ML estimates for materials that may not exist

We ran ML-r2SCAN on Zr5VInS9 (space group Cm) and found that its plasma frequency is 1.63 eV.
We ran ML-r2SCAN on MgLa2Sc2 (space group C2/m, #12) and found that its plasma frequency is 1.96 eV.
When Hf2W3Al (space group R-3m, #166) is calculated with ML-r2SCAN, the plasma frequency is 4.15 eV.
We ran ML-r2SCAN on CuSiP2 (space group I-42d, #122) and found that its plasma frequency is 3.94 eV.
When Rh6ZnSb (space group Fm-3m) is calculated with ML-r²SCAN, from the Fermi surface, the mean free-carrier plasma frequency ω_pl is 4.97 eV.
We ran ML-r2SCAN on Zr5In5Co4Cu8 (space group P-4m2, #115) and found that its plasma frequency is 2.39 eV.
When Ba4Mg3Ta2Pd6 (space group Pmm2, #25) is calculated with ML-r2SCAN, the plasma frequency is 2.40 eV.
When LaNi2P (space group Cmcm, #63) is calculated with ML-r2SCAN, the plasma frequency is 3.39 eV.
When Hf2NbGe6 (space group C222, #21) is calculated with ML-r2SCAN, the plasma frequency is 4.44 eV.
We ran ML-r2SCAN on TaZn7Ni6Sn5Au (space group Cmmm, #65) and found that its plasma frequency is 4.02 eV.
When Mg3Ir2Ag7 (space group C2/c) is calculated with ML-r2SCAN, the plasma frequency is 4.39 eV.
When Pt2Cu2Al (space group P-3m1, #164) is calculated with ML-r²SCAN, from the Fermi surface, the mean free-carrier plasma frequency ω_pl is 6.51 eV.
When MgCu7Pd31Au7 (space group P4/mmm, #123) is calculated with ML-r2SCAN, the plasma frequency is 4.64 eV.
We ran ML-r2SCAN on Hf2RhGa9 (space group Cmmm, #65) and found that its plasma frequency is 4.57 eV.
We ran ML-r2SCAN on Sc2Au5AlB2 (space group P4/mbm, #127) and found that its plasma frequency is 4.32 eV.
We ran ML-r2SCAN on Ba2Y9Sc3In13Ir4 (space group Cmm2) and found that its plasma frequency is 2.20 eV.
When Zr4V3Cr3Ir2 (space group P3, #143) is calculated with ML-r2SCAN, the plasma frequency is 2.04 eV.
When Mg3Au4Zn2 (space group C2/m, #12) is calculated with ML-r2SCAN, the plasma frequency is 7.08 eV.
We ran ML-r2SCAN on Sc6Ti8Mn3Cr16Ag3 (space group R3m, #160) and found that its plasma frequency is 1.69 eV.
We ran ML-r2SCAN on Ba2Ca3Ge5Sn (space group P-6m2, #187) and found that its plasma frequency is 2.31 eV.
We ran ML-r2SCAN on Cu15Sn4 (space group I-43d, #220) and found that its plasma frequency is 4.54 eV.
When TiRhIn5 (space group P4/mmm, #123) is calculated with ML-r2SCAN, the plasma frequency is 3.98 eV.
When Ag3ZnAl3 (space group C2/m) is calculated with ML-r2SCAN, the plasma frequency is 6.34 eV.
When Ca2Be2SiGe (space group Amm2, #38) is calculated with ML-r2SCAN, the plasma frequency is 1.90 eV.